Machine-learning estimates, not calculations

When Sr on Hf's site next to interstitial Cr in m-HfO2 is calculated with estimated HSE06 (remark: shallow levels aren't counted), the ε(-1/-2) referenced to the valence band edge is 4.28 eV.